Formula; Symmetry; Theory; Energy of formation [eV per atom]
C34H20CaO8; P-1; ML-r2SCAN+rVV10; -0.29
Hf2CO2; C2/c, No. 15; ML-r2SCAN+rVV10; -2.62
ScZr4Ru5; P4/mmm, No. 123; ML-r2SCAN; -0.74
CuSn2SbO6; P31m; ML-r2SCAN+rVV10; -1.41
NaReH4; Cmcm, No. 63; ML-r2SCAN+rVV10; -0.10
Zr3NiPt2; Immm, No. 71; ML-r2SCAN; -0.88
La3MoAs5; Pbam; ML-r2SCAN+rVV10; -1.21
MgCrGa2; I4/mmm, No. 139; ML-r2SCAN+rVV10; -0.08
VMo3; Immm, No. 71; ML-r2SCAN; -0.10
ReFeP2; P-3m1, No. 164; ML-r2SCAN+rVV10; -0.38
Zr9Cr2Pb6C8; P-3m1, No. 164; ML-r2SCAN; -0.61
TaZnGa2; Cmmm, No. 65; ML-r2SCAN; -0.14
RhBe7; Fm-3m; ML-r2SCAN; -0.17
SrNiBi; Pnma, No. 62; ML-r2SCAN; -0.49
CaCo2ZnSn2; P-3m1; ML-r2SCAN; -0.14
Y4Zn4Ga12Ir3Pd; F-43m, No. 216; ML-r2SCAN; -0.60
Y3Ga5; Pmmm; ML-r2SCAN; -0.73
AgHg2GaTe4; I-42m, No. 121; ML-r2SCAN+rVV10; -0.23
Lu3NiIr2Al3; P-62m, No. 189; ML-r2SCAN; -0.90
ScAlP; Pnma; ML-r2SCAN+rVV10; -1.01
Ta3V5O20; P4, No. 75; ML-r2SCAN+rVV10; -2.75
Cs4BiMnO6; Pmmn, No. 59; ML-r2SCAN+U; -1.64
Bi2AsO5F; Pmn21, No. 31; ML-r2SCAN; -1.56
Sc8Si; Cm, No. 8; ML-r2SCAN; -0.16
ZrCu10GeB4O20; I-4, No. 82; ML-r2SCAN; -1.53
Pd5HgSe; P4/mmm, No. 123; ML-r2SCAN+rVV10; -0.22
HfNb3C3; I4132, No. 214; ML-r2SCAN; -0.75
Ti2CF; R-3m, No. 166; ML-r2SCAN; -1.65
sodium hafnate; C2/m, No. 12; ML-r2SCAN+rVV10; -2.91
Cs2GeSe3; P21/c, No. 14; ML-r2SCAN+rVV10; -1.06
Sr6Yb12Tl2InCu9; Amm2, No. 38; ML-r2SCAN; -0.18
ScHfSn4; Amm2; ML-r2SCAN; -0.35